As3H12Y (Fm-3c, no. 226) | ML-DFT (r2SCAN) | electron effective mass 0.74 electron masses
amorphous Hf48Y33Al19 oxide | ML-r²SCAN+rVV10 (remark: a learned potential made the glass) | density 7.11 g/cm³
Be4B on InAs(001) | ML-DFT (r2SCAN) | interface energy 1.29 J/m²
amorphous Sn60Al32As8 oxide | ML-r²SCAN with HSE06's shift (remark: a learned potential made the glass; this method failed a lab check) | predicted Tauc gap 2.84 eV
O6SmSr2V (P2_1, no. 4), temperature: 300 | ML-DFT (r2SCAN) | mean lattice thermal conductivity with one isotope of each element at 300 K by the Boltzmann equation in r2SCAN 1.66 W/(m K)
AlNiO6Te (Pc, no. 7) | ML-DFT (r2SCAN) | bulk modulus 200 GPa
Ag3Pd5 (Cmmm, no. 65), (001) slab | ML-DFT (r2SCAN) | surface energy 1.41 J/m²
In0.125Ga0.875As0.625P0.375/Al0.8125Ga0.1875As on Al0.0625Ga0.9375As(110) | ML-HSE06 with spin–orbit coupling (remark: this method failed a lab check) | hole barrier from the first layer into the second 0.33 eV
Mg7Ga3 (C2/m), (010) surface | ML-DFT (r2SCAN) | work function 3.83 eV
YRh2 on O-terminated diamond(001) | ML-r²SCAN with HSE06 band edges (remark: this method failed a lab check) | electron barrier 4.05 eV
Ag2MgO2Se2Sr2 (I4/mmm, no. 139) | ML-DFT (r2SCAN) | shear modulus 38.9 GPa
Sr6Si2O (P21/c), interstitial Mg | an ML model of the study of a defect (r²SCAN, against HSE06's band edges) (remark: further charges may be stable) | defect's formation energy in mid-gap, under the growth that favours it 1.65 eV